{"compound": "B8 Cr10 Ga9 Y6 Zr3", "space_group": "#25", "method": "ML-r2SCAN meta-GGA", "shear modulus of elasticity [GPa]": 88}
{"compound": "Ni1 O7 P2 Sr1 (001) surface", "space_group": "#2", "system": "from the bulk band edges", "method": "ML-HSE06 hybrid DFT", "ionization potential [eV]": 8.08}
{"compound": "α-In₂Se₃ monolayer (tetrahedral In down) on an Ir (110) electrode", "method": "ML-r2SCAN+rVV10 with HSE06 band edges", "remark": "this method failed a lab check", "n-type Schottky barrier height [eV]": 0.11}
{"compound": "F9 Mn3 O2 Pa1", "space_group": "#14", "method": "ML-r2SCAN+U", "shear modulus of elasticity [GPa]": 31.8}